Machine-learning estimates, not calculations

| compound | method | remark | work of separation [J m⁻²] |
|---|---|---|---|
| CuAl(10-1)/SrCaGe(001) interface | estimated r2SCAN+rVV10 | this method failed a lab check: work of separation | 1.74 |
| Fd-3m PrPt2(100) on Fm-3m Pb(100) | estimated r2SCAN+rVV10 | - | 1.93 |
| Zr-terminated SrZrO3(010)–CoAl(110) interface | estimated r2SCAN+rVV10 | this method failed a lab check: a work of adhesion's change between two substrates | 1.32 |
| P63/mmc Hf(0001) on Fd-3m YPt2(100) | estimated r2SCAN+rVV10 | - | 4.07 |
| Fm-3m CsF(110) on F-43m LiAlSi(110) | estimated r2SCAN+rVV10 | - | 0.81 |
| NiGe(111)–CoAl(110) interface | estimated r2SCAN+rVV10 | this method has passed no lab check, and failed one on pairs that react | 3.02 |
| V2GaC(0001)/K2O(111) interface | estimated r2SCAN+rVV10 | this method failed a lab check: work of separation | 0.6 |
| Pm-3m PrMg(110) on I4/mcm Hf2Si(001) | estimated r2SCAN+rVV10 | - | 2.67 |
| Nb4AlC3(0001)/MgSiAs2(110) interface | estimated r2SCAN+rVV10 | this method failed a lab check: work of separation | 2.77 |
| Fd-3m HfMo2(110) on C2/c Pd5B2(100) | estimated r2SCAN+rVV10 | - | 4.23 |
| MgH2(100)/Rb2Te(110) interface | estimated r2SCAN+rVV10 | - | 0.39 |
| Fe2B(101)/TiRu(110) interface | estimated r2SCAN+rVV10 | - | 4.57 |
| I41md NbAs(001) on Pm-3m NbO(100) | estimated r2SCAN+rVV10 | - | 4.03 |
| IrO2(110)/TaB2(10-11) interface | estimated r2SCAN+rVV10 | - | 2.69 |
| P63/mcm Mn5Ge3(10-10) on R-3m MoB2(01-12) | estimated r2SCAN+rVV10 | - | 2.98 |
| Ti(10-10)/Ag2F(10-10) interface | estimated r2SCAN+rVV10 | - | 3.9 |